Crystal; Symmetry; Case; Theory; Surface energy [J/m2]
CsLaTe2; R-3m, No. 166; (10-17) surface; ML-r²SCAN; 0.3